# A fitted model's guesses for real and hypothetical materials

Ga4FeSiNi6 (space group P6/mmm) by ML-r2SCAN meta-GGA → electrical resistivity at 300 K 22.8 μΩ cm
DyPd2Sn2 (space group I4/mmm) by ML-r2SCAN meta-GGA → electrical resistivity at 300 K 24.4 μΩ cm
Dy12Mn2B6N9 (space group C2/m) by ML-r2SCAN meta-GGA → electrical resistivity at 300 K 79 μΩ cm
Ir2HfSi (space group Cmcm) by ML-r2SCAN meta-GGA → electrical resistivity at 300 K 54 μΩ cm
Ca2Ir2Ga3 (space group C2/m) by ML-r2SCAN meta-GGA → electrical resistivity at 300 K 33.4 μΩ cm
HoMn2Pd2 (space group I4/mmm) by ML-DFT (PBEsol) → electrical resistivity at 300 K 42.4 μΩ cm
Pt4Se3S (space group Cmmm) by ML-r2SCAN meta-GGA → electrical resistivity at 300 K 29.2 μΩ cm
SrBi2Ge2 (space group I4/mmm) by ML-DFT (PBEsol) → electrical resistivity at 300 K 52 μΩ cm